Approximate values from a learned model for known or invented materials:

We ran ML-r²SCAN+rVV10 on the (100) surface of In3As5O12 (I-43m) and found that its valence band maximum below the vacuum level is 6.1 eV.
When a dilute Mg dopant in fcc platinum is calculated with ML-r²SCAN, the solution energy referenced to the solute's elemental chemical potential is -2.6 eV.
We ran ML-r²SCAN on rhombohedral ZnReN₃ (R3c) and found that its K_0 is 143 GPa.
We ran ML-HSE06 with spin–orbit coupling on the Zn₀.₇₅Mg₀.₂₅S₀.₄₃₇₅Te₀.₅₆₂₅–ZnCdS (12.5% Zn) heterointerface, pseudomorphic on InP(001) (remark: this method failed a lab check) and found that its valence band offset ΔE_v (positive if lower in Zn₀.₁₂₅Cd₀.₈₇₅S) is 0.9 eV.
When the (001) facet of tetragonal ScTaSn (P4/nmm) is calculated with ML-r²SCAN+rVV10, the work function is 3.2 eV.
When monoclinic BiSc₃S₆ (P2₁/m) is calculated with ML-r²SCAN+rVV10, the electron effective mass m* is 1.3 m0.
When trigonal P₃Rh₂S₁₀ (P-3m1) is calculated with ML-HSE06, the estimated VBM–CBM gap is 0.0 eV.
When Fm-3m Yb(100) on R-3m Ca2PI(10-14) is calculated with ML-r²SCAN+rVV10 with HSE06 band edges (remark: this method failed a lab check), the n-type barrier height is 0.3 eV.
We ran ML-r²SCAN on the Bi–Mn exchange defect in hexagonal Zr₅MnBi₃ (P-62m) (charge: 0) and found that its close anti-site pair energy is 1.2 eV.
When amorphous silicon-tellurium-selenium-sulfur (18 at.% Si, 13 at.% Te, 40 at.% Se and 29 at.% S) is calculated with ML-r²SCAN+D3 (remark: a learned potential made the glass), the estimated E_gap (excl. tail states) is 1.7 eV.
When the (233) facet of orthorhombic Sr₃Ag₂Ge₆Au₃ (Ima2) is calculated with ML-r²SCAN, the surface energy σ is 0.7 J/m^2.
We ran ML-r²SCAN+rVV10 on amorphous antimony-tellurium-selenium (52 at.% Sb, 24 at.% Te and 24 at.% Se) (remark: a learned potential made the glass) and found that its formation energy E_f is 0.0 eV per atom.